Rough figures, taken from calculations and perturbed at random.

The approximate HSE result for the E$_{rel}$ of the interface interstitial vs. the main interface site of H in an interfacial interstitial site of the Si$_{0.75}$Ge$_{0.25}$/Si(110) heterostructure (1.19×10¹⁴ per cm²) (remark: the alloy is an ordered stand-in) is 0.1 eV.
Note on Be in place of Al, Ga or In at the interface of In0.5Al0.5P on In0.5Ga0.5P(001) (1.55×10¹⁴ per cm²): E$_{rel}$ (Ga site, In$_{0.5}$Ga$_{0.5}$P interior, main interface site = 0) with approximate HSE is -0.04 eV.
The approximate r²SCAN prediction for the E$_{rel}$ (Si site, Si$_{0.75}$Ge$_{0.25}$ interior, main interface site = 0) of N in place of Ge or Si at the interface of Si0.75Ge0.25 on Si(001) (1.69×10¹⁴ per cm²) (remark: another sort of site lies lower; the alloy is an ordered stand-in; a nearly equal site gives another shift) is 0.0 eV.
For a system consisting of H in an interfacial interstitial site of the Si$_{0.5}$Ge$_{0.5}$/Si(111) heterostructure (1.95×10¹⁴ per cm²) (remark: the alloy is an ordered stand-in), the approximate r²SCAN E$_{rel}$ of the interface interstitial vs. the main interface site is about 0.0 eV.
For a system consisting of In substituting for Ge or Si at the Ge/Si(001) heterointerface (1.69×10¹⁴ per cm²), the approximate r²SCAN E(Si site, 6th atomic layer of Si) − E(main interface site) is 0.55 eV.
The approximate HSE prediction for the E(Ge site, interior of Ge) − E(main interface site) of Mg in place of Ge or Si at the interface of Ge on Si(110) (1.59×10¹⁴ per cm²) is about -0.09 eV.
For the energy on the As site in the first atomic layer of GaAs relative to the main interface site of N replacing As or P at the interface of In$_{0.5}$Ga$_{0.5}$P grown on GaAs(001) (1.56×10¹⁴ per cm²), approximate r²SCAN yields 0.10 eV.
If you need the energy on the In site in the first atomic layer of In$_{0.5}$Al$_{0.5}$P relative to the main interface site for Sc substituting for Al, Ga or In at the In$_{0.5}$Al$_{0.5}$P/In$_{0.5}$Ga$_{0.5}$P(001) interface (1.55×10¹⁴ per cm²), approximate r²SCAN gives about 0.06 eV.
When F_i at the Al$_{0.25}$Ga$_{0.75}$N/GaN(0001) heterointerface (2.85×10¹⁴ per cm²) is treated with approximate r²SCAN, the E$_{rel}$ of the interface interstitial vs. the main interface site is about 0.04 eV.
The approximate r²SCAN value of the ΔE (substituting for Si in Si atomic layer 3, relative to the main interface site) for Te incorporated on Ge or Si sites at the boundary between the Si$_{0.5}$Ge$_{0.5}$ layer and the underlying Si(110) (1.19×10¹⁴ per cm²) (remark: the alloy is an ordered stand-in) is about 0.1 eV.
The approximate r²SCAN functional places the dopant energy on the Ga lattice site in the second GaAs atomic layer from the interface, relative to the primary interface site for Cd in place of Al or Ga at the interface of Al0.5Ga0.5As on GaAs(001) (1.56×10¹⁴ per cm²) at -0.01 eV.
